Approximate values: calculated results with some random noise added.

Based on approximate r²SCAN, the energy relative to the main interface site (in place of As, in the first atomic layer of GaAs) for the P-on-As substitutional defect at the interface of AlAs on (001)-oriented GaAs (incorporated dose: 1.56x10^14 at/cm2) is estimated at 0.0 eV.
For reference, the approximate HSE energy relative to the main interface site (in place of Ge, in the interior of Si0.75Ge0.25) for Si0.75Ge0.25 on (110) Si with As substitution for either Ge or Si at the interface (incorporated dose: 1.19x10^14 at/cm2) (remark: the alloy is an ordered stand-in) is -0.03 eV.
Estimated energy relative to the main interface site (in place of Ge, in the first atomic layer of Ge) for Pb in place of Ge at the interface of GaAs on Ge(110) (1.46×10¹⁴ per cm²) (approximate HSE): -0.01 eV.
Modelling the Ge/Si(111) heterojunction with Cl incorporated interstitially at the interface (incorporated dose: 1.95x10^14 at/cm2) (remark: another sort of site lies lower) with approximate r²SCAN, one finds that the energy relative to the main interface site (as an interstitial, in the interface) is about 0.02 eV.
We report the approximate r²SCAN energy relative to the main interface site (in place of Si, in the first atomic layer of Si) for Si0.5Ge0.5 on (001) Si with Be substitution for either Ge or Si at the interface (incorporated dose: 1.69x10^14 at/cm2) (remark: the alloy is an ordered stand-in) as 0.3 eV.
Going by approximate HSE, the energy relative to the main interface site (in place of Si, in the interior of Si) for the GaP/Si(001) heterojunction with N replacing an interfacial Si atom (incorporated dose: 1.69x10^14 at/cm2) (remark: another sort of site lies lower) should be about 0.54 eV.
We consider Si0.5Ge0.5 on (001) Si with Sb substitution for either Ge or Si at the interface (incorporated dose: 1.69x10^14 at/cm2) (remark: the alloy is an ordered stand-in), for which the approximate r²SCAN energy relative to the main interface site (in place of Si, in the third atomic layer of Si) is 0.03 eV.
For substitutional Zn on the Al or Ga site at the AlAs/GaAs(001) heterointerface (incorporated dose: 1.56x10^14 at/cm2), we find the approximate r²SCAN energy relative to the main interface site (in place of Ga, in the interior of GaAs) to be -0.02 eV.
According to approximate r²SCAN, the energy relative to the main interface site (in place of Si, in the first atomic layer of Si) for the GaP/Si(001) heterojunction with Ge replacing an interfacial Si atom (incorporated dose: 1.69x10^14 at/cm2) equals about 0.22 eV.
Modelling Si0.5Ge0.5 on (110) Si with Mg substitution for either Ge or Si at the interface (incorporated dose: 1.19x10^14 at/cm2) (remark: another sort of site lies lower; the alloy is an ordered stand-in) with approximate r²SCAN, one finds that the energy relative to the main interface site (in place of Si, in the third atomic layer of Si) is about 0.42 eV.
Method: approximate r²SCAN; property: energy relative to the main interface site (in place of Ge, in the first atomic layer of Si0.5Ge0.5); structure: Si0.5Ge0.5 on (001) Si with N substitution for either Ge or Si at the interface (incorporated dose: 1.69x10^14 at/cm2) (remark: another sort of site lies lower; the alloy is an ordered stand-in); value: about 0.04 eV.
